About these data: all values are estimated by a machine-learned model of the named method and are neither calculated nor measured. Some random noise has been added.

With the ML-predicted HSE06 functional, the stepwise interstitial binding energy for the defect in diamond cubic Si (Fd-3m) made by adding an extra vanadium atom between lattice sites to a vacancy whose nearest neighbours include one S (remark: all defects neutral) works out to 2.57 eV.
Evaluating the binding energy of the complex (neutral pair from neutral constituents, energy released on pairing) for the complex formed by Ge substituting for Si and Sc in an interstitial position in hafnium(IV) silicate (HfSiO$_4$) (I4$_1$/amd) with ML-predicted HSE06 gives 1.2 eV.
Using ML-predicted r2SCAN, we find that the solute segregation energy (energy with the dopant at its preferred interface site less that with it in the semiconductor) for an interface between amorphous Y0.8Al0.2O1.5 and Si(001) containing an extra nickel atom between lattice sites (remark: an idealized interface; a learned potential made the glass) is -0.1 eV.
The ML-predicted HSE06 complex binding energy (positive means attraction) for neutral defects for Si on O's site next to interstitial C in monoclinic HfO2 (P21/c) is about 3.45 eV.
For a system consisting of the Re(0001)/NbN(001) stack with an amount of chlorine equivalent to 0.47 ML between the layers (remark: not checked against measurements), the ML-predicted r2SCAN relaxed film-substrate work of separation is 0.4 J m-2.
Going by ML-predicted HSE06, the interstitial trapping energy (energy before capture minus energy after, neutral charge states throughout) for one silver atom in an interstitial position held at a vacant site bordered by two Te in substitutional positions in diamond-cubic Ge (Fd-3m) should be about 2.7 eV.
Estimated relaxed interfacial work of separation for Au(111) on V-terminated SrVO3(001) with phosphorus at an areal density of 10.3 nm^-2 trapped beneath the film (remark: not checked against measurements) (ML-predicted r2SCAN): 0.6 J m-2.
We consider a vacancy with three In and one B on neighbouring lattice sites in diamond cubic Si (Fd-3m), for which the ML-predicted HSE06 cluster binding energy (isolated neutral vacancy and dopants minus the neutral cluster) is 5.56 eV.
In the case of a dopant-vacancy complex of composition P3V in silicon (Si) with an interstitial hafnium atom attached (remark: all defects neutral), the interstitial trapping energy from ML-predicted HSE06 is 3.0 eV.
Going by ML-predicted r2SCAN, the minimum segregation energy (interface minus semiconductor interior, at the most favourable site) for the aluminum interstitial where NiGe (MnP type) meets Si(111) (remark: an idealized interface) should be -2.4 eV.
If you need the binding energy of the added interstitial for diamond cubic silicon containing one hydrogen atom in an interstitial position attached to a vacancy with one Ge on neighbouring lattice sites (remark: all defects neutral), ML-predicted HSE06 gives 2.8 eV.
Our ML-predicted r2SCAN estimate of the segregation energy (final minus initial energy as the dopant leaves the semiconductor interior for the best interface site) for a single lithium interstitial at the interface of Si(001) with an overlayer of Mo (remark: an idealized interface) is -0.81 eV.
When a complex of P incorporated on the O sublattice and P incorporated on the O sublattice in cubic In2O3 is treated with ML-predicted HSE06, the complex binding energy for neutral pair from neutral constituents (positive means attraction) is -0.27 eV.
Within the ML-predicted r2SCAN approximation, the dopant segregation energy (best interface site relative to the semiconductor interior, negative if the interface is preferred) for interstitial nickel located at the SiGe(001)/HfGe boundary (remark: an idealized interface) takes the value -2.0 eV.
This section concerns the (Fe_Ge–Au_i) defect complex in zincblende Si0.5Ge0.5 (an ordered alloy), whose binding energy (positive if they attract) (between neutral defects) in ML-predicted HSE06 is 1.4 eV.
Evaluating the separation energy per unit area (after relaxation, impurity kept on the side that minimizes the energy) for the Fe(110)/ZnF2(110) interface after the addition of an amount of chlorine equivalent to 1/4 ML (remark: this method failed a lab check: a work of adhesion's change between two substrates) with ML-predicted r²SCAN+rVV10 gives 0.4 J m-2.
System: the nitrogen interstitial attached to the dopant-decorated vacancy TeV in diamond cubic Si; functional: ML-predicted HSE06; interstitial detachment energy (cost of moving the added interstitial far from the cluster, all species neutral): 3.9 eV.
